Surrogate-model predictions

{"formula": "fluorite-type PrH₂(110)/rhombohedral RbSmO₂(10-14) stack", "xc": "estimated r2SCAN+rVV10", "remark": "this method failed a lab check: work of separation", "W_sep [J/m^2]": 0.99}
{"formula": "NaCl-type ThGe(100)/hexagonal WN(10-10) stack", "xc": "estimated r2SCAN+rVV10", "W_sep [J/m^2]": 1.76}
{"formula": "LaGaO₃(100) (orthorhombic perovskite structure) covered by La(001)", "xc": "estimated r2SCAN+rVV10", "remark": "this method failed a lab check: a work of adhesion's change between two substrates", "W_sep [J/m^2]": 2.16}
{"formula": "rhombohedral Ti₂O₃(01-12)/hexagonal GaN(11-20) stack", "xc": "estimated r2SCAN+rVV10", "remark": "this method failed a lab check: work of separation", "W_sep [J/m^2]": 2.63}
{"formula": "Pnma Ir2Si(100) on P21/c Bi2O3(10-1)", "xc": "estimated r2SCAN+rVV10", "remark": "this method failed a lab check: work of separation", "W_sep [J/m^2]": 1.06}
{"formula": "pyrite-type PdAs₂(100)/perovskite Ti₃AlC(100) stack", "xc": "estimated r2SCAN+rVV10", "W_sep [J/m^2]": 2.97}
{"formula": "Pm-3n Nb3Pt(100) on Pnma NiGe(011)", "xc": "estimated r2SCAN+rVV10", "W_sep [J/m^2]": 3.93}
{"formula": "HfGeO₄(001) (scheelite structure) covered by Cu(001)", "xc": "estimated r2SCAN+rVV10", "remark": "this method failed a lab check: a work of adhesion's change between two substrates", "W_sep [J/m^2]": 1.05}
{"formula": "orthorhombic Y₃Ge₄(001)/bcc Ta(100) stack", "xc": "estimated r2SCAN+rVV10", "W_sep [J/m^2]": 3.25}
{"formula": "hexagonal Zn(0001)/InSe(0001) (P6₃/mmc) stack", "xc": "estimated r2SCAN+rVV10", "remark": "this method failed a lab check: work of separation", "W_sep [J/m^2]": 0.35}
{"formula": "P-3m1 NiTe2(0001) on Pm-3m LaPb3(111)", "xc": "estimated r2SCAN+rVV10", "W_sep [J/m^2]": 1.01}
{"formula": "hexagonal ZnO(10-10)/orthorhombic Ca₂SiO₄(100) stack", "xc": "estimated r2SCAN+rVV10", "W_sep [J/m^2]": 1.68}
{"formula": "hexagonal Ti(10-11)/C15 YRh₂(100) stack", "xc": "estimated r2SCAN+rVV10", "W_sep [J/m^2]": 4.46}
{"formula": "tetragonal W₂B(001)/hexagonal NiSb(10-11) stack", "xc": "estimated r2SCAN+rVV10", "W_sep [J/m^2]": 4}
{"formula": "D03 LaMg₃(111)/orthorhombic GdAlO₃(110) stack", "xc": "estimated r2SCAN+rVV10", "remark": "this method failed a lab check: work of separation", "W_sep [J/m^2]": 1.86}
{"formula": "monoclinic Pt₃Si(10-1)/hexagonal NbAu₂(10-11) stack", "xc": "estimated r2SCAN+rVV10", "W_sep [J/m^2]": 3.07}